Approximate values from a learned model.

| formula | space group | system | theory | remark | E(0/-1) - E$_{VBM}$ [eV] |
|---|---|---|---|---|---|
| iridium(IV) fluoride | Fdd2 | F$_{i}$ center | ML-r2SCAN with HSE06 band edges | further charges may be stable | 1.58 |
| ordered In$_{0.5}$Ga$_{0.5}$P | R3m | Fe$_{In}$ center | ML-DFT-HSE06 | further charges may be stable | 0.62 |
| LuGaF$_{6}$ (lutetium gallium fluoride) | Fm$\bar{3}$m | Ga$_{F}$ center | ML-DFT-HSE06 | further charges may be stable | 6.79 |
| dibarium silicate | Pnma | Al$_{Si}$ center | ML-DFT-HSE06 | further charges may be stable | 0.99 |
| CdSiSb$_{2}$ | I$\bar{4}$2d | Li$_{Cd}$ center | ML-DD-RSH-CAM | further charges may be stable | 0.00 |
| strontium yttrate | Fd$\bar{3}$m | Mg$_{Y}$ center | ML-r2SCAN with HSE06 band edges | further charges may be stable | 1.19 |
| Tm2Ti2O7 | Fd-3m | Eu on Tm's site | ML-DFT-HSE06 | further charges may be stable; 4f levels left out | 2.94 |
| Na$_{2}$HfGe$_{3}$O$_{9}$ | P6$_{3}$/m | Nb$_{Hf}$ center | ML-DFT-HSE06 | further charges may be stable | 4.88 |
| ordered Sn$_{0.75}$Ge$_{0.25}$O$_{2}$ | Immm | Al$_{Sn}$ center | ML-r2SCAN with HSE06 band edges | further charges may be stable | 0.98 |
| ZnSiNP | Cc | N vacancy | ML-DD-RSH-CAM | further charges may be stable | 2.35 |
| PbBe$_{3}$O$_{4}$ (lead beryllium oxide) | Cm | Sn$_{Be}$ center | ML-DD-RSH-CAM | further charges may be stable | 4.04 |
| magnesium monosulfide | R3m | N$_{S}$ center | ML-r2SCAN with HSE06 band edges | further charges may be stable | 1.40 |
| LiBeP | P4/nmm | Si on P's site | ML-r2SCAN with HSE06 band edges | further charges may be stable | 0.33 |
| YZnAsO | P4/nmm | Ga$_{Y}$ center | ML-DFT-HSE06 | further charges may be stable | 0.71 |
| ZnSiAsP | Cc | Al on Si's site | ML-DFT-HSE06 | further charges may be stable | 0.03 |
| Rb$_{4}$Ca$_{3}$Mg$_{3}$Ge$_{2}$P$_{8}$ | P2$_{1}$/m | Zn$_{Ge}$ center | ML-r2SCAN+rVV10 with HSE06 band edges | further charges may be stable | 0.45 |
| CsTaAl$_{2}$O$_{6}$ (cesium tantalum aluminum oxide) | Pmn2$_{1}$ | V$_{Cs}$ center | ML-r2SCAN with HSE06 band edges | further charges may be stable | 1.38 |
| MgAs$_{4}$ (magnesium arsenide) | P4$_{1}$2$_{1}$2 | Mo$_{As}$ center | ML-DFT-HSE06 | further charges may be stable | 1.08 |
| Y3ONS2 | No. 12 | substitutional manganese impurity at the yttrium site | ML-DD-RSH-CAM | further charges may be stable | 1.52 |
| Ac$_{2}$Mg$_{3}$Cu$_{3}$Si$_{3}$Te$_{15}$Au$_{3}$ | P2$_{1}$/c | Sb$_{Te}$ center | ML-DFT-HSE06 | further charges may be stable | 0.28 |
| ordered ZnSn$_{0.5}$Si$_{0.5}$P$_{2}$ | I$\bar{4}$ | C$_{P}$ center | ML-DFT-HSE06 | further charges may be stable | 0.05 |
| Sr$_{3}$In$_{4}$Ge$_{9}$P$_{6}$ | P4$_{2}$ | P$_{In}$ center | ML-r2SCAN+rVV10 with HSE06 band edges | further charges may be stable | 0.74 |
| KSnPS$_{4}$ | P2$_{1}$/c | In$_{Sn}$ center | ML-r2SCAN with HSE06 band edges | further charges may be stable | 1.20 |
| lanthanum dioxide carbonate | C2/c | B$_{C}$ center | ML-DFT-HSE06 | further charges may be stable | 0.93 |
| Cs3Na3SeO2 | P-1 | F on Se's site | ML-DFT-HSE06 | further charges may be stable | 2.74 |
| RbPt$_{2}$S$_{3}$ (rubidium platinum sulfide) | R$\bar{3}$m | C$_{S}$ center | ML-DFT-HSE06 | further charges may be stable | 1.79 |
| YCuSnS3 | Cmcm, #63 | V_S | ML-r2SCAN+rVV10 with HSE06 band edges | further charges may be stable | 1.58 |
| PbTi$_{3}$O$_{7}$ (lead titanium oxide) | P2$_{1}$/m | Fe$_{Ti}$ center | ML-DFT-HSE06 | further charges may be stable | 0.47 |
| Ag2SO3 | P21/c | N on O's site | ML-r2SCAN with HSE06 band edges | further charges may be stable | 1.12 |
| ordered ZnGeSb$_{0.5}$P$_{1.5}$ | C2 | P$_{i}$ center | ML-r2SCAN with HSE06 band edges | further charges may be stable | 0.75 |
| wurtzite-derived Mg$_{2}$PN$_{3}$ | - | Cu$_{Mg}$ center | ML-r2SCAN with HSE06 band edges | further charges may be stable | 1.91 |
| AlB$_{3}$C$_{3}$ | C2/m | V$_{B}$ center | ML-r2SCAN with HSE06 band edges | further charges may be stable | 0.98 |